Within ML-r2SCAN+rVV10 shifted to the HSE06 gap, Ge14H15Br5O4 [P-1] is found to have a direct optical absorption coefficient α at λ = 589 nm of 0.0 per μm.
MgCd2O3 [No. 164] was studied in ML-r2SCAN shifted to the HSE06 gap + SOC, where its direct optical absorption coefficient α at λ = 589 nm equals 0.1 per μm.